ML estimates for materials that may not exist

Ca2Al2S5 (P-3m1)
functional: ML-r²SCAN
electronic part of the relative permittivity at the r²SCAN level: 4.44

Mg3CrN4 (P-43m)
functional: ML-r²SCAN
electronic part of the relative permittivity at the r²SCAN level: 5.64

ZnZrSe2S (P-3m1)
functional: ML-r²SCAN
electronic part of the relative permittivity at the r²SCAN level: 8.8

HoSI (#59)
functional: ML-HSE06
clamped-ion dielectric permittivity ε(∞): 4.45

ordered Ge₀.₇₅Si₀.₂₅S₂ (#111)
functional: ML-r²SCAN
electronic part of the relative permittivity at the r²SCAN level: 5.53

MgZn3Se4 (I-42m)
functional: ML-r2SCAN and r2SCAN+rVV10
clamped-ion dielectric permittivity ε(∞): 5.75

CuH₁₀C₁₀Cr₂O₂I (#5)
functional: ML-r2SCAN and r2SCAN+rVV10
clamped-ion dielectric permittivity ε(∞): 3.64

calcium hafnium niobium oxide (CaHf₂Nb₂O₁₀) (#225)
functional: ML-HSE06, on the structure from r2SCAN+U
clamped-ion dielectric permittivity ε(∞): 4.70

Sr₂H₃B₅O₁₁ (#19)
functional: ML-r²SCAN
clamped-ion dielectric permittivity ε(∞): 2.64

Hg₂XeF₆ (#64)
functional: ML-r²SCAN
clamped-ion dielectric permittivity ε(∞): 3.32

Mg₃Si₆Te₃O₂₀ (#19)
functional: ML-HSE06
clamped-ion dielectric permittivity ε(∞): 2.92

CoFeS2 (P-4m2)
functional: ML-HSE06
clamped-ion dielectric permittivity ε(∞): 8.3

lutetium silver sulfide (LuAgS₂) (#141)
functional: ML-HSE06
clamped-ion dielectric permittivity ε(∞): 6.77

Sr2Zn(SeO3)2Cl2 (P1)
functional: ML-r2SCAN+U and HSE06
clamped-ion dielectric permittivity ε(∞): 3.07

BiAgC₂Se₆ (#148)
functional: ML-r²SCAN
electronic part of the relative permittivity at the r²SCAN level: 8.7

Cd₄HfSe₃S₃ (#84)
functional: ML-r²SCAN
electronic part of the relative permittivity at the r²SCAN level: 5.98

In3AsSe6 (Cm)
functional: ML-r²SCAN
electronic part of the relative permittivity at the r²SCAN level: 9.9

cadmium aluminum titanium nitride (CdAl₂TiN₄) (#7)
functional: ML-r²SCAN
electronic part of the relative permittivity at the r²SCAN level: 5.77

lanthanum aluminum telluride (LaAl₃Te₆) (#15)
functional: ML-r²SCAN
clamped-ion dielectric permittivity ε(∞): 7.32

Ca₅Sn₁₀GeP₁₄Pd₆ (#217)
functional: ML-r²SCAN
clamped-ion dielectric permittivity ε(∞): 20.6

magnesium cadmium zinc telluride (Mg₂CdZnTe₄) (#82)
functional: ML-r²SCAN
electronic part of the relative permittivity at the r²SCAN level: 6.11

Tl₂SiSe₃ (#2)
functional: ML-r²SCAN
clamped-ion dielectric permittivity ε(∞): 7.32

YO₂H₂F (#11)
functional: ML-r2SCAN and r2SCAN+rVV10
clamped-ion dielectric permittivity ε(∞): 2.90

HoOI (Pmmn)
functional: ML-r2SCAN and r2SCAN+rVV10
clamped-ion dielectric permittivity ε(∞): 4.00